{"compound": "HfP2Te6", "space_group": "R3", "system": "at 300 K", "method": "ML-r2SCAN+rVV10", "isotopically pure lattice thermal conductivity [W/(m K)]": 1.74}
{"compound": "SrCoNiF6", "space_group": "P2", "system": "at 300 K", "method": "ML-r2SCAN+U", "isotopically pure lattice thermal conductivity [W/(m K)]": 2.74}
{"compound": "AlSiTe3", "space_group": "#162", "system": "absolute temperature 300 K", "method": "ML-r2SCAN+rVV10", "isotopically pure lattice thermal conductivity [W/(m K)]": 4.6}
{"compound": "FeGa2O4", "space_group": "#141", "system": "absolute temperature 300 K", "method": "ML-r2SCAN+U", "isotopically pure lattice thermal conductivity [W/(m K)]": 13.1}
{"compound": "gallium orthoborate (GaBO3)", "space_group": "#167", "system": "absolute temperature 300 K", "method": "ML-DFT (r2SCAN)", "isotopically pure lattice thermal conductivity [W/(m K)]": 17.5}
{"compound": "Y3Te2SO12F3", "space_group": "C2/m", "system": "at 300 K", "method": "ML-DFT (r2SCAN)", "isotopically pure lattice thermal conductivity [W/(m K)]": 1.52}
{"compound": "K3NS2O6·H2O", "space_group": "#2", "system": "absolute temperature 300 K", "method": "ML-DFT (r2SCAN)", "isotopically pure lattice thermal conductivity [W/(m K)]": 0.81}
{"compound": "SrCaGa2Si2N6", "space_group": "P4bm", "system": "at 300 K", "method": "ML-DFT (r2SCAN)", "isotopically pure lattice thermal conductivity [W/(m K)]": 5.6}